{"compound": "tetragonal potassium silver trifluoride", "space_group": "I4/mcm", "method": "ML-r2SCAN meta-GGA", "vibrational Helmholtz energy A_vib at 1000 K [meV atom⁻¹]": -390}
{"compound": "BaYAgSe3", "space_group": "Cmcm", "method": "ML-r2SCAN meta-GGA", "hole effective mass including the polaron correction [m0]": 0.7}
{"compound": "Ga4WN4", "space_group": "I4/m", "method": "ML-r2SCAN meta-GGA", "spectral reflectance R(λ) at 650 nm [%]": 37}
{"compound": "monoclinic BaAgCl3", "space_group": "Cc", "method": "ML-r2SCAN+rVV10 shifted to the HSE06 gap", "energy at which direct absorption first reaches 10 per micrometre [eV]": 5.6}
{"compound": "monoclinic Bi6GaP3O18", "space_group": "P2_1/c", "method": "ML-r2SCAN+SOC", "VB spin splitting [meV]": 0.0}
{"compound": "rhombohedral CsNa2Ag3As2", "space_group": "R-3m", "method": "ML-r2SCAN+rVV10", "effective mass of conduction electrons within the a–b plane [m0]": 0.16}
{"compound": "SrSbF5", "space_group": "Pbcm", "method": "ML-r2SCAN+SOC", "electronic band gap at the r2SCAN+SOC level [eV]": 5.3}
{"compound": "tetragonal Zr3Sc2Ga", "space_group": "P4/mmm", "method": "ML-r2SCAN meta-GGA", "interconnect figure of merit ρλ [×10⁻¹⁶ Ω m²]": 16}